Machine-learning estimates, not calculations

Si in Fd-3m, interstitially diffusing W [+2], diamond-cubic
functional: ML-estimated r2SCAN
hopping barrier for long-range diffusion: 1.64 eV

C in Fd-3m, Zr on the C site paired with a C vacancy, q = +1, diamond-cubic
functional: estimated r2SCAN
hopping barrier for long-range diffusion: 9.09 eV

wurtzite BeO, Si on O's site next to interstitial F
functional: surrogate HSE06
pair binding energy (Si_O(+2) + F_i(0) → Si_O–F_i(+2)): 4.52 eV

HfO2 in Pca21, Ba_Hf-Mn_Hf pair
functional: ML-predicted HSE06
binding energy (positive if they attract) (Ba_Hf(-1) + Mn_Hf(0) → Ba_Hf–Mn_Hf(-1)): 0.92 eV

θ-Al2O3, 1NN complex of one In atom in place of a host Al atom with Cl substituting for O
functional: ML-HSE06
binding energy (positive if they attract) (Cl_O(+1) + In_Al(0) → Cl_O–In_Al(+1)): 0.14 eV

ZB InP, C on P's site next to Mn on In's site
functional: surrogate HSE06
remark: shallow levels aren't counted
-1/-2 charge-state transition energy above the VBM: 0.99 eV

alpha-quartz GeO2 in P3121, one Mg atom in place of a host Ge atom with Be substituting for Ge as its nearest neighbour
functional: estimated HSE06
pair binding energy at total charge -4: -2.37 eV

wurtzite ZnO, extra, interstitial fluorine atom beside boron at a zinc site
functional: ML-HSE06
remark: shallow levels aren't counted
transition level above valence band (+1/0): 0.4 eV

BN in F-43m, Si on B's site next to Sr on B's site
functional: ML-predicted HSE06
remark: shallow levels aren't counted
+2/+1 level, VBM-referenced: 0.44 eV

InGaZnO4 in P2/m, Ge on Zn's site next to interstitial Fe, an ordered alloy
functional: estimated HSE06
binding energy (positive if they attract) (between neutral defects): 0.07 eV

3C-SiC in F-43m, interstitial Cr atom with Mo occupying one C site as its nearest neighbour
functional: surrogate HSE06
neutral-state association energy: 1.11 eV

beta-Si3N4, Nb at a site normally held by Si paired with a single Li interstitial at nearest-neighbour distance
functional: ML-HSE06
binding energy (positive if they attract) (Nb_Si(+1) + Li_i(+1) → Nb_Si–Li_i(+2)): -0.36 eV

β-Ga2O3, Ca on Ga's site next to K on Ga's site
functional: surrogate HSE06
complex binding energy with E_F at mid-gap: -0.51 eV

diamond-cubic Ge in Fd-3m, N_Ge-Be_i complex
functional: ML-predicted HSE06
binding energy, neutral complex from neutral partners: 1.98 eV

hexagonal GaN, silver substituting for gallium paired with aluminum substituting for gallium
functional: surrogate HSE06
remark: shallow levels aren't counted
-1/-2 level relative to the VBM: 1.61 eV

monoclinic ZrO2 in P21/c, P on the Zr sublattice next to substitutional B on the Zr site
functional: ML-estimated HSE06
remark: shallow levels aren't counted
(+3/+2) level measured from the valence band maximum: 0.33 eV

tungstenite (WS2) in P63/mmc, Y at a site normally held by W directly beside C at an interstitial site
functional: estimated HSE06
pair binding energy at total charge +1: 1.81 eV

ceria (cerium(IV) oxide) in Fm-3m, Ce-site Na neighboring a vanadium interstitial
functional: estimated HSE
remark: shallow levels aren't counted
(+1/0) donor level above the valence band: 1.61 eV

SiO2 in P3221, N atom at an interstitial site, q = +1, α-quartz
functional: estimated r2SCAN
diffusion barrier: 1.41 eV

ZnTe in F-43m, Co on interstitial sites in charge state +3, zinc-blende
functional: surrogate HSE06
rate-limiting migration barrier: 0.87 eV

YF3 in Pnma, As interstitial in the -1 charge state, orthorhombic
functional: estimated r2SCAN
migration energy: 0.63 eV

garnet Y3Al5O12, diffusing Sb interstitials with charge +3
functional: surrogate r2SCAN
migration barrier: 1.36 eV